Sn8IrLa4 [P1, no. 1] was studied in ML-r2SCAN meta-GGA, where its E_form equals -0.7 eV per atom.

Within ML-r2SCAN meta-GGA, VCrSc2O8 [P63/m, no. 176] is found to have an E_form of -2.9 eV per atom.

Within ML-r²SCAN+rVV10, InSi3P2O9F7 [P1] is found to have an E_form of -2.9 eV per atom.

CuCrCo2O6 [C2/m, no. 12] was studied in ML-r²SCAN+U, where its E_form equals -1.3 eV per atom.